Estimates, from a fitted model

For each compound: ML-estimated static dielectric constant ε(0); ML-estimated mean atomic volume [Å³ per atom]; ML-estimated bulk modulus [GPa]
Ca2CoGe2S7, 11.1 22 46.3
SrCa3Zr4O12, 34.8 13.1 155
CaNb2SO9, 18.9 13.7 71
Au0.94Ga0.06F3 (gold gallium fluoride), 4.54 14.4 23.3
YCrS3 (yttrium chromium sulfide), 18.4 18.6 93
sodium zinc arsenate (NaZnAsO4) (No. 148), 6.6 14.1 52
Sc2PbSe4 (scandium lead selenide) (No. 62), 35.5 24 62
Ba2La0.0342Pr0.0018NbInO6.05, 30.0 14.3 149
Lu0.84Eu0.16PO4, 8.2 11.9 156
HfNb2NiO8, 22.6 11.3 183
Ba1.11Sr0.89Ce0.016YNbO6.032, 37.1 14.6 136
YP3I12, 6.8 41 9.7
Bi2Ge3S9, 16.3 24 24.1
TmAlO3 (thulium aluminum oxide), 15.5 10.0 211
CuCa(SO4)2, 6.9 12.1 55
KFeSe2O6, 10.2 15.1 36.7